ML-DFT (r2SCAN) gives rhombohedral La2Ga6Pd9Pt3 [R-3m] a cohesive energy (E_coh) of 4.7 eV atom⁻¹.
ML-DFT (r2SCAN) gives rhombohedral ZnN3 [R-3m] a cohesive energy (E_coh) of 3.6 eV atom⁻¹.
ML-DFT (r2SCAN) gives Ge5TiSi18 [P3m1] a cohesive energy (E_coh) of 4.5 eV atom⁻¹.
ML-DFT (r2SCAN) predicts that triclinic NiAu8Al2 [P-1] has a cohesive energy (E_coh) of 3.8 eV atom⁻¹.
ML-DFT (r2SCAN) gives Nb4Mo3Fe [Pmmm] a cohesive energy (E_coh) of 6.0 eV atom⁻¹.
ML-DFT (r2SCAN) predicts that La5Ni5Zn2 [P2] has a cohesive energy (E_coh) of 4.1 eV atom⁻¹.
ML-DFT (r2SCAN) predicts that trigonal Ti4C [P321] has a cohesive energy (E_coh) of 5.7 eV atom⁻¹.
ML-DFT (r2SCAN) gives triclinic BaMgMo4O14 [P-1] a cohesive energy (E_coh) of 5.7 eV atom⁻¹.
ML-r2SCAN+rVV10 predicts that monoclinic CsMgZn3As3 [P2/c] has a cohesive energy (E_coh) of 2.6 eV atom⁻¹.
ML-DFT (r2SCAN) predicts that orthorhombic CaHf4Sc2Os10C8O9 [Amm2] has a cohesive energy (E_coh) of 7.4 eV atom⁻¹.
ML-DFT (r2SCAN) predicts that monoclinic MoW6N6 [P21] has a cohesive energy (E_coh) of 6.9 eV atom⁻¹.
ML-DFT (r2SCAN) gives cubic MgPdVAg [F-43m] a cohesive energy (E_coh) of 3.5 eV atom⁻¹.
ML-DFT (r2SCAN) gives orthorhombic Ca23ZnSn4O32 [Cmmm] a cohesive energy (E_coh) of 5.4 eV atom⁻¹.
ML-DFT (r2SCAN) predicts that HfPtCuGa [F-43m] has a cohesive energy (E_coh) of 5.4 eV atom⁻¹.
ML-DFT (r2SCAN) gives HfCo4P12 [Im-3] a cohesive energy (E_coh) of 4.3 eV atom⁻¹.
ML-DFT (r2SCAN) gives tetragonal Na3Lu10Al3Si3Ge6 [P4/nmm] a cohesive energy (E_coh) of 4.5 eV atom⁻¹.
ML-DFT (r2SCAN) gives half-Heusler HoPdBi a cohesive energy (E_coh) of 4.6 eV atom⁻¹.
ML-DFT (r2SCAN) gives rhombohedral Mg2ZnAl3 [R-3m] a cohesive energy (E_coh) of 2.6 eV atom⁻¹.
ML-DFT (r2SCAN) gives orthorhombic KNb3O6(SO3)2 [Pbcm] a cohesive energy (E_coh) of 5.7 eV atom⁻¹.
ML-r2SCAN+rVV10 gives monoclinic Cs6AuH3Br2 [C2/m] a cohesive energy (E_coh) of 2.4 eV atom⁻¹.
ML-DFT (r2SCAN) gives NiSrAg2Sb2 [P-3m1] a cohesive energy (E_coh) of 3.2 eV atom⁻¹.
ML-DFT (r2SCAN) gives orthorhombic LaIr2P [Cmcm] a cohesive energy (E_coh) of 6.5 eV atom⁻¹.
ML-r2SCAN+rVV10 predicts that monoclinic AgHTeSeF4 [P21] has a cohesive energy (E_coh) of 3.2 eV atom⁻¹.
ML-r2SCAN+rVV10 gives orthorhombic AgPtYSe3 [P212121] a cohesive energy (E_coh) of 4.7 eV atom⁻¹.
ML-DFT (r2SCAN) gives orthorhombic KMg2Fe4Ru3O17 [Pmm2] a cohesive energy (E_coh) of 4.9 eV atom⁻¹.
ML-DFT (r2SCAN) predicts that monoclinic K2CaTa2O7 [C2/m] has a cohesive energy (E_coh) of 6.3 eV atom⁻¹.
ML-DFT (r2SCAN) gives hexagonal Ce9Ti3In3Ni2C5 [P-6m2] a cohesive energy (E_coh) of 5.2 eV atom⁻¹.
ML-DFT (r2SCAN) predicts that tetragonal Ba12Sr6MgZn3Ag2 [I4/mmm] has a cohesive energy (E_coh) of 2.0 eV atom⁻¹.
ML-DFT (r2SCAN) gives monoclinic Y2CaTaO6 [C2/m] a cohesive energy (E_coh) of 7.0 eV atom⁻¹.
ML-DFT (r2SCAN) predicts that monoclinic La5Ni4 [C2/m] has a cohesive energy (E_coh) of 4.5 eV atom⁻¹.
ML-DFT (r2SCAN) predicts that tetragonal V2O(BiO4) [I41/amd] has a cohesive energy (E_coh) of 5.4 eV atom⁻¹.
ML-DFT (r2SCAN) gives AuLaHo2Cu [P4/mmm] a cohesive energy (E_coh) of 4.3 eV atom⁻¹.